Estimated by a model fitted to DFT

We ran ML-estimated HSE06 on a defect pair of an interstitial hydrogen atom and an interstitial vanadium atom in monoclinic hafnia and found that its binding energy Eb for Hᵢ′ + vanadiumᵢ× → (Hᵢ-vanadiumᵢ)′ (positive means attraction) is 0.52 eV.
When the bismuth-sulfur pair (Bi_Si–S_C) in 3C-silicon carbide (F-43m) is calculated with surrogate HSE06, the binding energy Eb for Bi_Si• + S_C•• + 2 e⁻ → (Bi_Si-S_C)• (positive means attraction) is -0.44 eV.
When the hafnium-tantalum pair (Hf_In–Ta_Ga) in IGZO (InGaZnO₄) (P2/m) (atomically ordered alloy) is calculated with surrogate HSE06, the binding energy Eb for neutral defects (positive means attraction) is -0.3 eV.
When the magnesium-molybdenum pair (Mg_Zr–Mo_Zr) in monoclinic zirconium dioxide (P2₁/c) is calculated with estimated HSE06, the binding energy Eb for neutral defects (positive means attraction) is 4.3 eV.
When the calcium-phosphorus pair (Ca_B–P_B) in h-boron nitride (P6₃/mmc) is calculated with surrogate HSE06, the binding energy Eb for Ca_B′ + P_B•• → (Ca_B-P_B)• (positive means attraction) is 2.55 eV.
When the arsenic-phosphorus pair (As_In–P_In) in zincblende indium(III) phosphide (F-43m) is calculated with ML-HSE06, the binding energy Eb for As_In• + P_In•• → (As_In-P_In)••• (positive means attraction) is -0.24 eV.
When the iron-hydrogen pair (Fe_La–Hᵢ) in rhombohedral LAO (R-3c) is calculated with ML-HSE06, the binding energy Eb for Fe_La• + Hᵢ• → (Fe_La-Hᵢ)•• (positive means attraction) is 0.73 eV.
When the boron-lutetium pair (B_Hf–Lu_Hf) in hafnon (hafnium orthosilicate) is calculated with estimated HSE06, the binding energy Eb for B_Hf× + Lu_Hf′ → (B_Hf-Lu_Hf)′ (positive means attraction) is 0.36 eV.
We ran ML-estimated HSE06 on the aluminum-zinc pair (Al_Cd–Zn_Cd) in zincblende cadmium telluride (F-43m) and found that its binding energy Eb for EF at the VBM (positive means attraction) is 0.06 eV.
When the aluminum-tin pair (Al_Si–Sn_Si) in β-silicon nitride (P6₃/m) is calculated with ML-predicted HSE06, the binding energy Eb for Al_Si′ + Sn_Si′′ → (Al_Si-Sn_Si)′′′ (positive means attraction) is -0.82 eV.
When the carbon-phosphorus pair (C_N–P_Ga) in wurtzite gallium(III) nitride is calculated with estimated HSE06, the binding energy Eb for neutral defects (positive means attraction) is 3.78 eV.
We ran ML-HSE06 on the boron-carbon pair (B_Ga–C_O) in beta-gallium(III) oxide and found that its binding energy Eb for B_Ga× + C_O•••• → (B_Ga-C_O)•••• (positive means attraction) is 1.54 eV.
We ran estimated HSE06 on the arsenic-beryllium pair (As_N–Be_Si) in sinoite (disilicon dinitride oxide) and found that its binding energy Eb for As_N• + Be_Si× → (As_N-Be_Si)• (positive means attraction) is 3.81 eV.
When the chlorine-chromium pair (Clᵢ–Crᵢ) in anatase titania is calculated with ML-estimated HSE06, the binding energy Eb for Clᵢ• + Crᵢ•• → (Clᵢ-Crᵢ)••• (positive means attraction) is 0.14 eV.
We ran ML-estimated HSE06 on the boron-hydrogen pair (B_Sn–Hᵢ) in rutile stannic oxide and found that its binding energy Eb for B_Sn× + Hᵢ• → (B_Sn-Hᵢ)• (positive means attraction) is 0.92 eV.
We ran estimated HSE06 on Ag on Zn's site next to interstitial Cu in wurtzite ZnO (P63mc) and found that its binding energy Eb for EF at midgap (positive means attraction) is 1.09 eV.
When the cadmium-beryllium pair (Cd_Y–Beᵢ) in cubic yttria is calculated with ML-predicted HSE06, the binding energy Eb for EF at midgap (positive means attraction) is 1.24 eV.
We ran ML-estimated HSE06 on the silicon-fluorine pair (Si_As–Fᵢ) in zincblende gallium(III) arsenide (F-43m) and found that its binding energy Eb for Si_As′ + Fᵢ′ → (Si_As-Fᵢ)′′ (positive means attraction) is -0.26 eV.
We ran ML-predicted HSE06 on a defect pair of selenium at the oxygen position and an interstitial vanadium atom in theta-aluminum oxide and found that its binding energy Eb for Se_O× + vanadiumᵢ′ → (Se_O-vanadiumᵢ)′ (positive means attraction) is 0.69 eV.
We ran ML-HSE06 on the nitrogen-nickel pair (N_Se–Ni_W) in 2H-tungsten diselenide and found that its binding energy Eb for N_Se′ + Ni_W× → (N_Se-Ni_W)′ (positive means attraction) is 0.05 eV.
We ran ML-HSE06 on the lithium-vacancy pair (Li_Si–V_O) in low quartz (silicon dioxide) and found that its binding energy Eb for Li_Si′′ + V_O× → (Li_Si-V_O)′′ (positive means attraction) is 2.78 eV.
When the tin-yttrium pair (Sn_Ge–Y_Ge) in rutile germania (P4₂/mnm) is calculated with ML-predicted HSE06, the binding energy Eb for Sn_Ge× + Y_Ge× → (Sn_Ge-Y_Ge)× (positive means attraction) is 0.03 eV.
When the cadmium-chromium pair (Cd_Sc–Crᵢ) in bixbyite scandia is calculated with surrogate HSE06, the binding energy Eb for neutral defects (positive means attraction) is 3.9 eV.
We ran ML-predicted HSE06 on the manganese-vacancy pair (Mn_Mo–V_Mo) in 2H-molybdenum disulphide (P6₃/mmc) and found that its binding energy Eb for Mn_Mo× + V_Mo′ → (Mn_Mo-V_Mo)′ (positive means attraction) is 0.84 eV.
When the hafnium-zinc pair (Hf_La–Zn_La) in A-lanthana is calculated with ML-predicted HSE06, the binding energy Eb for Hf_La• + Zn_La′′′ → (Hf_La-Zn_La)′′ (positive means attraction) is 0.7 eV.
We ran surrogate HSE06 on the copper-oxygen pair (Cuᵢ–Oᵢ) in bixbyite indium(III) oxide (Ia-3) and found that its binding energy Eb for Cuᵢ•• + Oᵢ× → (Cuᵢ-Oᵢ)•• (positive means attraction) is 0.45 eV.
We ran ML-HSE06 on the bismuth-ruthenium pair (Bi_Si–Ru_Si) in diamond cubic silicon and found that its binding energy Eb for Bi_Si• + Ru_Si•• → (Bi_Si-Ru_Si)••• (positive means attraction) is -0.48 eV.
We ran estimated HSE06 on the carbon-chlorine pair (C_As–Clᵢ) in zincblende aluminum arsenide and found that its binding energy Eb for EF at the VBM (positive means attraction) is 1 eV.
When the gallium-sodium pair (Ga_Ge–Naᵢ) in diamond-cubic germanium (Fd-3m) is calculated with ML-predicted HSE06, the binding energy Eb for neutral defects (positive means attraction) is 1.15 eV.
We ran ML-predicted HSE06 on the gallium-oxygen pair (Ga_Se–O_Se) in zincblende zinc(II) selenide and found that its binding energy Eb for neutral defects (positive means attraction) is 0.36 eV.